compound & space group & theory & remark & result \\
\hline
Al₂O₃/CoTl interface & - & ML-r2SCAN & a learned potential made the glass; this method failed a lab check & metal gate effective work function 3.91 eV \\
Mg₂MnSn₈Te₉Se₂ & No. 41 & ML-r2SCAN & - & high-frequency dielectric constant 19.5 \\